Machine-learning estimates, not calculations

We ran ML-estimated HSE06 on the first-neighbour pair formed by Sc substituting for Hf and a single Si atom replacing Hf in baddeleyite-type HfO2 and found that its binding energy (positive if they attract) (Sc_Hf(-1) + Si_Hf(0) → Sc_Hf–Si_Hf(-1)) is 0.25 eV.
We ran surrogate HSE06 on a nearest-neighbor pair of a F_i interstitial and a Cl atom occupying a Si site in diamond cubic Si (Fd-3m) and found that its binding energy at E_F = the conduction band's bottom is 1.75 eV.
We ran ML-HSE06 on an As_O substitution next to Mo on the Al site in θ-Al2O3 (C2/m) and found that its energy lowering upon pairing, As_O(-1) + Mo_Al(-1) → As_O–Mo_Al(-2) is 0.43 eV.
When Ag occupying one Si site in the first coordination shell of Zn on the C sublattice in 4H-SiC is calculated with estimated HSE06, the fixed-charge binding energy (q = -1) is 2.16 eV.
When Sr on Al's site next to Y on Al's site in wurtzite AlN is calculated with ML-HSE06, the energy lowering upon pairing, Sr_Al(+2) + Y_Al(0) → Sr_Al–Y_Al(+2) is 0.01 eV.
When a single C atom replacing In and a single Ge atom replacing Ga on neighbouring sites in In0.5Ga0.5As, with In and Ga in alternate (001) planes (the real alloy is mostly random) is calculated with estimated HSE06, the fixed-charge binding energy for C_In(+1) + Ge_Ga(+1) + 2 e⁻ → C_In–Ge_Ga(0) is -0.15 eV.
We ran ML-HSE06 on a single Mn interstitial next to one Si atom in place of a host Ga atom in zinc-blende GaAs and found that its binding energy, neutral complex from neutral partners is 0.19 eV.
We ran ML-predicted HSE06 on a nearest-neighbor pair of interstitial sodium and strontium at a gallium site in wurtzite GaN (P63mc) and found that its defect-pair binding energy for Sr_Ga(-1) + Na_i(+1) → Sr_Ga–Na_i(0) is 0.65 eV.
We ran surrogate HSE06 on the Be-on-Hf substitution immediately neighbouring S substituting for O in Hf0.5Zr0.5O2 in hafnia's polar orthorhombic form, with Hf and Zr in alternate (001) planes and found that its fixed-charge binding energy for Be_Hf(-2) + S_O(+4) → Be_Hf–S_O(+2) is 4.39 eV.